Machine-learning estimates, not calculations

ML-estimated r²SCAN+rVV10 predicts that Td-WTe2(001)/cubic BaZrO3(110) (remark: this method failed a lab check: work of separation) has a work per unit area to separate the interface into two free surfaces of 0.31 J/m².
ML-estimated r²SCAN+rVV10 gives F-43m CuCl(110) on F-43m InAs(110) a work per unit area to separate the interface into two free surfaces of 0.52 J/m².
ML-estimated r²SCAN+rVV10 gives hexagonal La(0001)/orthorhombic V2B3(111) a work per unit area to separate the interface into two free surfaces of 3.13 J/m².
ML-estimated r²SCAN+rVV10 gives fcc Co(110)/C15 MgCu2(111) a work per unit area to separate the interface into two free surfaces of 3.16 J/m².
ML-estimated r²SCAN+rVV10 gives fcc Au(100)/SiO2(100) [I-42d] (remark: this method failed a lab check: work of separation) a work per unit area to separate the interface into two free surfaces of 1.4 J/m².
ML-estimated r²SCAN+rVV10 predicts that R-3m LiRhO2(0001) on F-43m GaP(110) has a work per unit area to separate the interface into two free surfaces of 0.55 J/m².
ML-estimated r²SCAN+rVV10 predicts that antiperovskite Ti3AlC(100)/orthorhombic FeSe2(101) (remark: this method failed a lab check: work of separation) has a work per unit area to separate the interface into two free surfaces of 2.57 J/m².
ML-estimated r²SCAN+rVV10 predicts that bcc Cs(110)/orthorhombic Ca2Ge(100) (remark: this method failed a lab check: work of separation) has a work per unit area to separate the interface into two free surfaces of 0.34 J/m².